# Values estimated by a neural network for known or invented materials

[ML-r2SCAN+rVV10 with HSE06 band edges] Ba2HfS4(001) covered by PtSn2(110) (remark: this method failed a lab check): Schottky barrier height for electrons = -0.1 eV